Predictions of a model fitted to DFT:

Within ML-r2SCAN and r2SCAN+rVV10, FrLi2I3 [P-4m2] is found to have a static dielectric constant of 6.10. Within ML-r2SCAN+U and HSE06, As2O3 [C2/c] is found to have a static dielectric constant of 7.3.